Estimates, from a fitted model

ML-estimated refractive index
Ag6Hf2Se7 | 3.00
Cs3Mn2Os3F23 | 1.54
CsBiSi3O8 (P-1) | 1.71
Rb₂Mn₂S₃Br₁₂ | 1.99
CsAg₅O₃ | 2.37
K₂RbInI₆ | 1.89
CaBr₂O₆ | 1.70
Cs₂Mg₂Cr₃S₁₂ | 2.35